Neither calculated nor measured, every value below is a machine-learned model's estimate of what the named method would find. Some random noise has been added.

In estimated HSE06, the incremental binding energy (separate cluster and interstitial minus the combined complex, all neutral) associated with the W_i defect trapped by a vacancy decorated with four Sb on adjacent substitutional sites in Si is about 1.6 eV.
Modelling the defect in silicon made by adding the Ti interstitial to the Ge4V complex with estimated HSE06, one finds that the trap binding energy (last interstitial only, all species neutral, positive if trapped) is 2.9 eV.
[estimated HSE06] The interstitial binding energy (relative to the existing neutral cluster and a distant neutral interstitial, positive if bound) for one Zr atom in an interstitial position held at a single B3V defect in silicon is 4.56 eV.
Note that the estimated HSE06 interstitial trapping energy (energy before capture minus energy after, neutral charge states throughout) for an extra B atom between lattice sites added to the GeV complex in silicon is 7.4 eV.
The value we adopt for the estimated HSE06 pair binding strength (energy by which the neutral pair lies below its separate neutral constituents) of Cr on the Si sublattice directly beside interstitial Zn in Si is 3.42 eV.
For an interstitial Fe atom held at the vacancy-dopant cluster Al4V in germanium, we find the estimated HSE06 interstitial binding energy (relative to the existing neutral cluster and a distant neutral interstitial, positive if bound) to be 2.4 eV.
